Surrogate-model predictions

Within ML-estimated HSE06, Mo on Ga's site next to interstitial H in β-Ga2O3 is found to have a binding energy for Mo_Ga(+2) + H_i(+1) → Mo_Ga–H_i(+3) of -0.72 eV.

Within ML-predicted HSE06, a complex of a Mo atom occupying a Zr site and Se replacing an O atom in monoclinic ZrO2 is found to have a binding energy of the 0 complex of 0.45 eV.

Within surrogate HSE06, P replacing a N atom beside a Nb atom occupying a Ga site in wurtzite GaN is found to have a binding energy (positive if they attract) (Nb_Ga(0) + P_N(0) → Nb_Ga–P_N(0)) of 0.34 eV.

Within ML-estimated HSE06, a complex of Lu at a Hf site and Re on the Hf site in m-HfO2 is found to have a binding energy at E_F = the conduction band's bottom of -0.5 eV.